| compound | symmetry | case | method | WF [eV] |
|---|---|---|---|---|
| Rh3IrAl4 | Pmmm | (011) surface | ML-r2SCAN meta-GGA | 4.48 |
| La3Au2(211) | P4/mbm, no. 127 | - | ML-r2SCAN meta-GGA | 2.90 |